Output of a DFT surrogate for known or invented materials (not calculations).

ML-r²SCAN+rVV10 with HSE06 band edges run on LiScSeS (P3m1), vacant Li site (Va_Li), in the growth limit that most favours this defect (remark: further charges may be stable) finished: defect formation energy at mid-gap = 0.34 eV
ML-r2SCAN run on BaIrZn2 (Cmcm), neutral vacant Ba site (Va_Ba), μ_Ba at the Ba-rich limit finished: formation energy = 2.58 eV
ML-r2SCAN run on LaYTeO6 (P321) finished: CBM effective mass = 0.74 m_e
ML-r²SCAN with hybrid band edges run on amorphous Ac2O3 on GaN (remark: a learned potential made the glass; this method failed a lab check) finished: conduction-band offset ΔEc (barrier for electrons) = 1.29 eV
ML-r²SCAN+rVV10 run on a-PbO-BaO (molar ratio 64:36) (remark: a learned potential made the glass) finished: Young's modulus = 30.5 GPa
ML-PBEsol run on Cu2NbGa (P4/mmm) finished: intrinsic resistivity at 300 K = 11.9 uOhm cm
ML-r²SCAN and r²SCAN+rVV10 run on PbOF2 (Pca21) finished: static dielectric constant ε0 = 14.9
ML-r²SCAN+rVV10 with HSE06 band edges run on Na2O(110)–RuAl(110) interface finished: ΦBn = 0.48 eV
an ML model of a dielectric-dependent hybrid+SOC run on junction between LaSc0.5In0.5O3 and SrZr0.75Hf0.25O3, (001) orientation, at the in-plane lattice constant of NaSbO3 (remark: this method failed a lab check) finished: valence band offset ΔEv (positive if lower in the second layer) = 0.56 eV
ML-r²SCAN+D4 run on Ac2HFO2 (Cm) finished: bulk modulus B = 95 GPa
ML-r²SCAN+rVV10 with HSE06 band edges run on ML ZrSe2 supported on Ni(110) (remark: this method failed a lab check) finished: ΦBn = 0.35 eV
ML-r2SCAN run on film of YTe on F-terminated diamond(111) finished: interface energy E_int = -5.48 J m-2
ML-PBEsol run on VW3 (Fm-3m) finished: predicted bandgap energy = 0.00 eV
ML-HSE06 run on Sr(BH4)2 (101) (Pbcn), from the bulk band edges finished: ionization potential = 8.47 eV
ML-r2SCAN run on Na4HfTi7In8F60 (P-1) finished: enthalpy of formation = -3.32 eV per atom
an ML model of a dielectric-dependent hybrid+SOC run on Ba0.5Pb0.5Hf0.25Sn0.75O3/Sr0.5Pb0.5Sn0.75Ti0.25O3 on KNbO3(001) (remark: this method failed a lab check) finished: conduction band offset ΔEc (positive if lower in the first layer) = 0.25 eV
ML-r²SCAN+rVV10 run on amorphous Ba47Mo27Zr20La6 oxide (remark: a learned potential made the glass) finished: Young's modulus = 47.1 GPa
ML-r2SCAN run on Ca4Zn2Al (R-3m) finished: enthalpy of formation = -0.17 eV per atom
ML-r2SCAN run on HfTc2O6 (C2/m) finished: isotropic average of the lattice thermal conductivity tensor at room temperature without isotopic disorder (phonon Boltzmann equation, r2SCAN meta-GGA) = 18.4 W/m-K
ML-r²SCAN with hybrid band edges run on amorphous Mg0.9Hf0.1O1.1 on monolayer WSe2 (remark: a learned potential made the glass; this method failed a lab check) finished: conduction-band offset ΔEc (barrier for electrons) = 2.36 eV
ML-r²SCAN+rVV10 run on LiCaPbCl5 (P1) finished: enthalpy of formation = -2.08 eV per atom
an ML model of the study of adsorption in HSE06 (starting from r²SCAN+rVV10's structures) run on FePd2Ga4 (103) (I4/mmm) finished: energy of adsorption of CO from the Heyd–Scuseria–Ernzerhof (HSE06) functional = -1.17 eV
ML-r²SCAN+rVV10 with HSE06 band edges run on ML MoS2 supported on Pd(100) (remark: this method failed a lab check) finished: ΦBn = 0.94 eV
ML-r²SCAN+rVV10 with HSE06 band edges run on Fm-3m KCl(100) on R3m MoS2(0001) finished: valence band offset ΔEv (positive if lower in the substrate) = -1.59 eV